crystal  symmetry  case  method  remark  result
Ag2AlInO4  P-3m1  -  ML-r2SCAN meta-GGA  -  average electron effective mass 0.42 m_e
single-layer WSi2N4/copper(110) interface  -  -  ML-r²SCAN+rVV10 with HSE06 band edges  this method failed a lab check  electron injection barrier 0.46 eV
amorphous Ta48Ga30Al22 oxide  -  -  ML-HSE06 hybrid DFT  a learned potential made the glass  estimated band gap E_g including band-tail states 4.81 eV
Mo3Te2Se4  P-6m2  Br on Se's site  ML-r²SCAN+rVV10 with HSE06 band edges  further charges may be stable  (+/0) level relative to the valence band maximum 0.86 eV
amorphous SiO2/HfO2 gate stack with 75% In–25% Ti oxide dipole layer  -  -  ML-r2SCAN meta-GGA  a learned potential made the glass; this method failed a lab check; the HfO2 is largely crystalline  ΔV_th -0.111 V
amorphous Hf61Y31Si8 oxynitride with 50% N  -  -  ML-r2SCAN meta-GGA  a learned potential made the glass  static dielectric constant 22.0
indium arsenide (110) (F-43m)/potassium bromate (11-20) (R3m) interface  -  -  ML-r²SCAN+rVV10  this method failed a lab check  W_sep 0.39 J/m^2
NiPdF6  P1  -  ML-r2SCAN meta-GGA  without LO-TO splitting  maximum zone-center phonon frequency (no LO-TO splitting) 604 cm⁻¹
BeSnAsP  I212121  Al on Sn's site  ML-HSE06 hybrid DFT  further charges may be stable  (0/-) level relative to the valence band maximum 0.02 eV
CaFe2(PO4)2  P1  neutral vacant Ca site, under calcium-rich conditions  ML-r²SCAN+U  -  defect formation energy 6.58 eV
amorphous Y21.6Ta8.6Mg5.2Ti1.9O62.8  -  -  ML-r2SCAN meta-GGA  a learned potential made the glass  E_form -3.34 eV/atom
Sc8Nb2Pt  C2/m  -  ML-r2SCAN meta-GGA  -  bulk modulus B_0 77 GPa
Ir  Fm-3m  dilute limit of P doping  ML-r2SCAN meta-GGA  -  solution energy relative to the elemental solute 1.24 eV
BaMo on amorphous Al2O3  -  -  ML-r2SCAN meta-GGA  a learned potential made the glass  W_sep (unrelaxed) 2.13 J/m^2
EuB2(SO3)4  P-1  -  ML-r²SCANh  -  optical permittivity ε_opt 2.71
InAlP2  I-42d  substitutional Sn on the In site  ML-HSE06 hybrid DFT  further charges may be stable  (0/-) level relative to the valence band maximum 2.26 eV
V3B2/InAlP2(001) interface  -  -  ML-r²SCAN with HSE06 band edges  this method failed a lab check  electron injection barrier 1.02 eV
AmScB2O6  P-1  -  ML-r²SCAN+U and HSE06  -  static k value 12.6
a-Zn0.9Ti0.1O1.1/4H-SiC  -  -  ML-r²SCAN with hybrid band edges  a learned potential made the glass; this method failed a lab check  conduction band offset (insulator relative to the semiconductor) -1.60 eV
amorphous Ta21.9Al5Bi4.4O68.8  -  -  ML-r2SCAN meta-GGA  a learned potential made the glass  static dielectric constant 17.5
amorphous Si26.9Al10.3Ca2.4O38.1N22.4  -  -  ML-r2SCAN meta-GGA  a learned potential made the glass  static dielectric constant 7.25
Fm-3m LiBr(100) on Pa-3 PtP2(100)  -  -  ML-r²SCAN+rVV10  this method failed a lab check  W_sep 0.44 J/m^2
Ba2CuIrSe6  I4/m  -  ML-r²SCAN+U  -  bulk modulus B_0 54 GPa
LaScO3/Ca0.5Pb0.5ZrO3 on LaAl0.25Sc0.75O3(001)  -  -  an ML model of a dielectric-dependent hybrid+SOC  this method failed a lab check  VBO (first layer relative to the second layer) -1.09 eV